Output of a DFT surrogate for real and hypothetical materials (not simulated directly)

[ML-r²SCAN0] Mn(IO3)2·H2O (P21/c): electronic dielectric constant = 3.2
[ML-DFT-r2SCAN] Mg2In4Si3Ge3As12 (I-4): clamped-ion permittivity ε∞ computed with the r2SCAN functional = 13